ML-r²SCAN gives Pd dissolved in Co (hcp) at 650 K an intergranular segregation free energy of -0.26 eV.
ML-r²SCAN gives Mg dissolved in Pt at 700 K an intergranular segregation free energy of 0.04 eV.